Neural-network predictions for possibly hypothetical materials (not calculations).

ML-r2SCAN with spin–orbit coupling gives CaMg(SO4)2 (P-3m1) a conduction spin splitting of 0.0 meV.